Rough figures, taken from calculations and perturbed at random

| compound | symmetry | case | functional | remark | result |
|---|---|---|---|---|---|
| zinc-blende ZnSe | - | V_Se-V_Zn complex | approximate HSE06 | the host may rearrange around v_Se–v_Zn(+2) | +2/+1 level, VBM-referenced 0.18 eV |
| 4H-SiC | P63mc | Ti on the Si site paired with a missing C atom | approximate HSE06 | - | ε(+2/+1) − E_V 0.8 eV |
| θ-Al2O3 | - | substitutional Hf on the Al sublattice paired with a missing O atom | approximate HSE06 | - | location of ε(0/-1) above the valence band edge 5.67 eV |
| wurtzite AlN | - | nearest-neighbor pair of carbon substituting for nitrogen and a beryllium atom occupying an aluminum site | approximate HSE06 | - | transition level above valence band (-1/-2) 3.25 eV |